monoclinic Sr₈Mg₂Zn in No. 12; ML-r2SCAN meta-GGA; interband ε2 (3 eV) 3.52
tetragonal Nd₄NiGa₁₈ in No. 139; ML-r2SCAN meta-GGA; interband ε2 (3 eV) 20.9
cubic Ti₃Co₆Ir₉Os₂ in No. 221; ML-r2SCAN meta-GGA; interband ε2 (3 eV) 26.5
cubic Zr₃Cu in No. 223; ML-r2SCAN meta-GGA; interband ε2 (3 eV) 10.8